Values estimated by a neural network (not first-principles results).

When HgMgF4 in C2/c (at 300 K) is calculated with ML-r2SCAN, the lattice heat conductivity is 2.7 W/m·K.

We ran ML-r2SCAN on CdZnBeMgSe4 in P2_1/c (at a temperature of 300 K) and found that its lattice heat conductivity is 6 W/m·K.

We ran ML-r2SCAN on beta-HfB2O5 (at a temperature of 300 K) and found that its lattice heat conductivity is 13 W/m·K.

We ran ML-r2SCAN on Au2NiF12 in R-3 (at a temperature of 300 K) and found that its lattice heat conductivity is 1.9 W/m·K.

We ran ML-r2SCAN on TiTh2Ba4O10 in P-1 (at a temperature of 300 K) and found that its lattice heat conductivity is 1.4 W/m·K.

When Ca2HfIrGe2S10 in P-1 (at 300 K) is calculated with ML-r2SCAN, the lattice heat conductivity is 1.1 W/m·K.

When MgCsH3 in Pm-3m (at a temperature of 300 K) is calculated with ML-r2SCAN, the lattice heat conductivity is 7 W/m·K.

We ran ML-r2SCAN on CaGe4O9 in P4/n (at 300 K) and found that its lattice heat conductivity is 4 W/m·K.

We ran ML-r²SCAN+rVV10 on Gd2WO10Se2 in C2/c (at a temperature of 300 K) and found that its lattice heat conductivity is 2.4 W/m·K.

When In2CoTe4 in P3m1 (at a temperature of 300 K) is calculated with ML-r²SCAN+rVV10, the lattice heat conductivity is 3.1 W/m·K.

We ran ML-r²SCAN+U on Ti2MnBa3O9 in P-3m1 (at a temperature of 300 K) and found that its lattice heat conductivity is 7 W/m·K.

When ordered Ba2.25Sr0.75TiMn3S8 in R-3m (at a temperature of 300 K) is calculated with ML-r²SCAN+rVV10, the lattice heat conductivity is 1.2 W/m·K.

When MgZnGeO4 in P4_122 (at a temperature of 300 K) is calculated with ML-r²SCAN+U, the lattice heat conductivity is 15 W/m·K.

When Au2HgSiTe2S2 in C2 (at 300 K) is calculated with ML-r²SCAN+rVV10, the lattice heat conductivity is 0.6 W/m·K.

We ran ML-r2SCAN on Al8TiC7 in R-3m (at a temperature of 300 K) and found that its lattice heat conductivity is 19 W/m·K.

We ran ML-r²SCAN+rVV10 on InAc2LiS5 in Cmc2_1 (at a temperature of 300 K) and found that its lattice heat conductivity is 1.5 W/m·K.

When CuZn(SeO4)2 in P21/c (at 300 K) is calculated with ML-r2SCAN, the lattice heat conductivity is 2.7 W/m·K.

When SnGaCuTe4 in I-4 (at a temperature of 300 K) is calculated with ML-r²SCAN+rVV10, the lattice heat conductivity is 4 W/m·K.

When Mn3Na2Rb2O7 in Cmce (at a temperature of 300 K) is calculated with ML-r²SCAN+U, the lattice heat conductivity is 3.0 W/m·K.

We ran ML-r2SCAN on Ga4CdP4Se in R3m (at a temperature of 300 K) and found that its lattice heat conductivity is 14 W/m·K.

When HfGa5Sc3O14 in P321 (at a temperature of 300 K) is calculated with ML-r2SCAN, the lattice heat conductivity is 5 W/m·K.

When TmCrSO6 in P-31c (at 300 K) is calculated with ML-r²SCAN+U, the lattice heat conductivity is 11 W/m·K.

When Y2In2At2Pt2O9 in I-4 (at a temperature of 300 K) is calculated with ML-r2SCAN, the lattice heat conductivity is 5 W/m·K.

We ran ML-r²SCAN+rVV10 on MnLaCa2Te4 in P2/m (at a temperature of 300 K) and found that its lattice heat conductivity is 3.3 W/m·K.

We ran ML-r2SCAN on Al2LiP2 in P6_3/mmc (at a temperature of 300 K) and found that its lattice heat conductivity is 7 W/m·K.

When NiSnF6 in C2/m (at 300 K) is calculated with ML-r²SCAN+U, the lattice heat conductivity is 5 W/m·K.

When Mo3MnNa10Cs2O16 in Cmc2_1 (at a temperature of 300 K) is calculated with ML-r²SCAN+U, the lattice heat conductivity is 1.0 W/m·K.

We ran ML-r²SCAN+U on Cr2MnBaO6 in R3 (at a temperature of 300 K) and found that its lattice heat conductivity is 8 W/m·K.

We ran ML-r2SCAN on Cu5O14P3 in P2_12_12 (at a temperature of 300 K) and found that its lattice heat conductivity is 2.2 W/m·K.

We ran ML-r²SCAN+rVV10 on ordered Mg0.5Zn1.5Sn2AsN3 in Cm (at a temperature of 300 K) and found that its lattice heat conductivity is 22 W/m·K.

We ran ML-r2SCAN on manganese selenide in P6_3/mmc (at a temperature of 300 K) and found that its lattice heat conductivity is 2.9 W/m·K.

When Mn2Pr3As2I3O10 in Pmm2 (at a temperature of 300 K) is calculated with ML-r²SCAN+rVV10, the lattice heat conductivity is 1.3 W/m·K.